Estimates for ideal, clean interfaces

compound, theory, work of separation per unit area [J m⁻²]
Fm-3m KBr(100)/P21212 As2SO6(001) stack, ML-predicted r2SCAN+rVV10, 0.26
P4/nmm PrOCl(001) on P4/nmm LaOCl(001), ML-predicted r2SCAN+rVV10, 0.79
P41212 Ti5Si4(001) on Fm-3m HfC(100), ML-predicted r2SCAN+rVV10, 3.11
Cmcm CrB(021)/P63/mmc Co(0001) stack, ML-predicted r2SCAN+rVV10, 5.46